1. Al(111) coating on La2SiO5(100): ML-r2SCAN+rVV10 interfacial distance 2.38 angstrom
2. YMg5Pt6 (space group P2/m, no. 10): ML-r2SCAN vibrational contribution to the free energy at 200 K 4.2 meV atom⁻¹
3. Bi7OsV8O32 (space group C2/m): ML-HSE06 maximum local magnetic moment 0.82 μB
4. ZrI2 (space group R3m, no. 160): ML-r2SCAN+rVV10 highest Γ-point LO phonon wavenumber 224 1/cm